Calculated results with some random noise added

When one O atom in an interstitial position next to a single S atom replacing C in 4H-SiC is calculated with approximate HSE06 (remark: S_C–O_i(+2) is lower with its parts further apart), the location of ε(+2/0) above the valence band edge is 1.12 eV.
When B substituting for Mg and one Ti atom in place of a host Mg atom on neighbouring sites in periclase (MgO) is calculated with approximate HSE06 (remark: B_Mg–Ti_Mg can rearrange into a lower defect), the energy lowering upon pairing, B_Mg(0) + Ti_Mg(0) → B_Mg–Ti_Mg(0) is 0.38 eV.
We ran approximate HSE06 on a nearest-neighbor pair of the O vacancy and Ga at an Al site in theta-Al2O3 (remark: Ga_Al–v_O(+2) has rearranged away from the named sites) and found that its +2/0 level, VBM-referenced is 2.65 eV.
We ran approximate HSE06 on the nearest-neighbour pair of the Sn-on-Si substitution and the O vacancy in α-quartz SiO2 and found that its binding energy of the -1 complex is 2.17 eV.